Properties predicted by machine learning for known or invented materials (not calculations)

Ce(PO₄)(OH) (P2₁/c)
functional: ML-r²SCAN+U
predicted band-gap deformation potential dE_g/d ln V: -2.21 eV

SrSi2 (I4/mmm)
functional: ML-r2SCAN
atomic volume: 23.5 Å³ per atom

NaBiCl₄ (P4̄2c)
functional: ML-r²SCAN shifted to the HSE06 gap
predicted blueshift of the absorption onset from the bandgap: 0.182 eV

CsSnBi (P-4m2)
functional: ML-r2SCAN
stabilisation energy of the hole polaron: 5.1 meV